Se-Sb-Ge glass (36 at.% Sb and 16 at.% Ge, balance Se) by ML-r2SCAN+D3 (remark: a learned potential made the glass) → energy of formation per atom -0.1 eV/atom
amorphous As23Sb5Se39Te33 by ML-r2SCAN+D3 (remark: a learned potential made the glass) → energy of formation per atom 0.0 eV/atom